Approximate values from a learned model (not simulated directly).

| crystal | theory | remark | electron barrier [eV] |
|---|---|---|---|
| BeO(101̄0) contacted by TiW(110) [bcc (110)] | ML-r2SCAN+rVV10 with HSE06 band edges | this method failed a lab check | 4.73 |